Machine-learning estimates for materials that may not exist (not simulated directly)

Within ML-r2SCAN with HSE06 band edges, interstitial hydrogen (H_i) in GaTaO4 (#13) (remark: further charges may be stable) is found to have a transition level above valence band (+1/0) of 4.65 eV.
An arsenic-for-selenium substitution (As_Se) in La5O2NSe4 (#12) was studied in ML-r2SCAN with HSE06 band edges (remark: further charges may be stable), where its transition level above valence band (+1/0) equals 0.83 eV.
Within ML-DD-RSH-CAM, Cd on Ti's site in RaTiN2 (P4/nmm) (remark: further charges may be stable) is found to have a transition level above valence band (+1/0) of 0.47 eV.
Within ML-r2SCAN with HSE06 band edges, interstitial Ge in MgSnN2 (Pna21) (remark: further charges may be stable) is found to have a transition level above valence band (+1/0) of 2.24 eV.
Br on Se's site in Sr6SeS5 (C2/m) was studied in ML-r2SCAN+rVV10 with HSE06 band edges (remark: further charges may be stable), where its transition level above valence band (+1/0) equals 3.33 eV.
Within ML-r2SCAN with HSE06 band edges, an aluminum-for-magnesium substitution (Al_Mg) in MgZn2N2 (#164) (remark: further charges may be stable) is found to have a transition level above valence band (+1/0) of 1.44 eV.
Within ML-DD-RSH-CAM, an indium-for-magnesium substitution (In_Mg) in Cu2MgSiSe2S2 (#42) (remark: further charges may be stable) is found to have a transition level above valence band (+1/0) of 1.87 eV.
Within ML-HSE06, a nickel-for-ruthenium substitution (Ni_Ru) in Ru2SiO7 (#3) (remark: further charges may be stable) is found to have a transition level above valence band (+1/0) of 0.18 eV.
Within ML-DD-RSH-CAM, Br on S's site in MgS (F-43m) (remark: further charges may be stable) is found to have a transition level above valence band (+1/0) of 5.18 eV.
Within ML-r2SCAN with HSE06 band edges, a nitrogen-for-oxygen substitution (N_O) in LiCoO2 (#62) (remark: further charges may be stable) is found to have a transition level above valence band (+1/0) of 0.90 eV.
Within ML-HSE06, a praseodymium-for-strontium substitution (Pr_Sr) in SrCuScSe3 (#11) (remark: further charges may be stable; 4f levels left out) is found to have a transition level above valence band (+1/0) of 1.27 eV.
Within ML-HSE06, a strontium-for-silver substitution (Sr_Ag) in AgAl3As2Te2 (#115) (remark: further charges may be stable) is found to have a transition level above valence band (+1/0) of 1.50 eV.
A cobalt-for-antimony substitution (Co_Sb) in SbSeN (#12) was studied in ML-HSE06 (remark: further charges may be stable), where its transition level above valence band (+1/0) equals 0.01 eV.
A tin self-interstitial (Sn_i) in ordered Sn0.75Si0.25O2 (#71) was studied in ML-DD-RSH-CAM (remark: further charges may be stable), where its transition level above valence band (+1/0) equals 4.54 eV.
Within ML-r2SCAN+rVV10 with HSE06 band edges, W on Bi's site in Y3Au3Bi4 (I-43d) (remark: further charges may be stable) is found to have a transition level above valence band (+1/0) of 0.38 eV.
A fluorine-for-sulfur substitution (F_S) in NdPS (#62) was studied in ML-r2SCAN with HSE06 band edges (remark: further charges may be stable; 4f levels left out), where its transition level above valence band (+1/0) equals 0.73 eV.
Al on Se's site in Li5AlSe4 (P-42m) was studied in ML-r2SCAN with HSE06 band edges (remark: further charges may be stable), where its transition level above valence band (+1/0) equals 2.03 eV.
Within ML-HSE06, Ga on Al's site in AlVO4 (P-1) (remark: further charges may be stable) is found to have a transition level above valence band (+1/0) of 0.47 eV.
A bromine-for-selenium substitution (Br_Se) in BiGa2Se4 (#126) was studied in ML-HSE06 (remark: further charges may be stable), where its transition level above valence band (+1/0) equals 2.01 eV.
Within ML-HSE06, a chromium-for-germanium substitution (Cr_Ge) in Ag2BeGeS4 (#82) (remark: further charges may be stable) is found to have a transition level above valence band (+1/0) of 0.11 eV.
A carbon-for-oxygen substitution (C_O) in Li3(SO3)(OH) (#11) was studied in ML-r2SCAN with HSE06 band edges (remark: further charges may be stable), where its transition level above valence band (+1/0) equals 2.59 eV.
Pt vacancy in Pt2SiS6 (C2/m) was studied in ML-HSE06 (remark: further charges may be stable), where its transition level above valence band (+1/0) equals 0.64 eV.
An arsenic-for-indium substitution (As_In) in K3Bi2InS6 (#160) was studied in ML-r2SCAN with HSE06 band edges (remark: further charges may be stable), where its transition level above valence band (+1/0) equals 0.73 eV.
A selenium-for-oxygen substitution (Se_O) in C9H7NO4Zn (#15) was studied in ML-r2SCAN+rVV10 with HSE06 band edges (remark: further charges may be stable), where its transition level above valence band (+1/0) equals 0.83 eV.